ML-r²SCAN+SOC gives cubic scandium tungstate [P213] a spin-splitting coefficient α_VB of 0.072 eV Å.
ML-r²SCAN+SOC gives orthorhombic RhBrCl2 [C222] a spin-splitting coefficient α_VB of 0.143 eV Å.
ML-r²SCAN+SOC predicts that orthorhombic CsGe3As3 [Pnma] has a spin-splitting coefficient α_VB of 0.000 eV Å.
ML-r²SCAN+SOC gives Na4US5 [I4/m] a spin-splitting coefficient α_VB of 0.000 eV Å.
ML-r²SCAN+SOC predicts that tetragonal Na3ZnH5 [I4/mcm] has a spin-splitting coefficient α_VB of 0.000 eV Å.
ML-r²SCAN+SOC gives triclinic H27C22O6 [P-1] a spin-splitting coefficient α_VB of 0.000 eV Å.
ML-r²SCAN+SOC predicts that SrZr4(AsO4)6 [R-3] has a spin-splitting coefficient α_VB of 0.000 eV Å.
ML-r²SCAN+SOC predicts that Ca15Eu3In4Br40 [R-3m] has a spin-splitting coefficient α_VB of 0.000 eV Å.